Machine-learning estimates, not calculations

formula & theory & remark & interfacial work of separation [J/m^2] \\
\hline
I4/mmm Y2BiO2(001) on R-3m NaInS2(10-14) & surrogate r2SCAN+rVV10 & this method failed a lab check: work of separation & 1.93 \\
hexagonal Sr(10-11)/β-WP$_2$(111) & surrogate r2SCAN+rVV10 & - & 2.42 \\